# Learned estimates of DFT results for possibly hypothetical materials (not first-principles results)

## KSi3As2P (space group Pbam)
ML-DFT (r2SCAN) results
density: 2.84 g/cm³

## Sn2GeI6 (space group Fdd2)
ML-r²SCAN+rVV10 shifted to the HSE06 gap results
onset of direct absorption at 10 per μm: 2.85 eV

## K2TlLuTe4 (space group Pmmn)
ML-r²SCAN+SOC results
conduction spin splitting coefficient α: 0.0000 eV Å

## CoAuPd (space group C2/m)
ML-DFT (r2SCAN) results
mean sound speed: 2.03 km/s

## Ba2Ag2TeSF2 (space group Cmcm)
ML-DFT (r2SCAN) results
density: 6.10 g/cm³

## LaCoPdSb2 (space group P4/nmm)
ML-DFT (r2SCAN) results
hydrostatic bulk modulus: 105 GPa

## Na2MgH4 (space group I4/mmm)
ML-r²SCAN shifted to the HSE06 gap results
efficiency of an ideal solar cell 0.5 μm thick by direct absorption: 0.0 %

## Mn4Al3 (space group P-1)
ML-DFT (r2SCAN) results
elastic constant (C66): 85.9 GPa

## In0.5625Al0.3125Ga0.125P/AlAs0.125Sb0.875 on InP(001)
ML-HSE06+SOC results
predicted first layer's gap: 1.76 eV

## Ta2Ti7O19 (space group P41212)
ML-DFT (r2SCAN) results
electron mass (along c): 1.82 m_e

## La4PoPSe2 (space group P2/m)
ML-r²SCAN+rVV10 results
absorption of a small sphere in water (400 to 700 nm): 10.9 μm²/μm³

## Sr2GeZnO2Se2 (space group P3m1), absolute temperature 300 K
ML-DFT (r2SCAN) results
frequency below which heat is carried (90%): 128 cm-1

## RbPrSe2 (space group Pbca)
ML-r²SCAN+rVV10 and r²SCAN results
hole polaron mass: 1.60 m_e

## La4Y2Te9 (space group Ama2)
ML-DFT (r2SCAN) results
largest thickness coupling k2: 1.14 %

## Ca4PdSc (space group C2/c)
ML-DFT (r2SCAN) results
rms Fermi velocity: 2.86 ×10⁵ m/s

## Cu2CTe3 (space group Imm2)
ML-DFT (r2SCAN) results
unscreened plasma energy of free electrons: 2.69 eV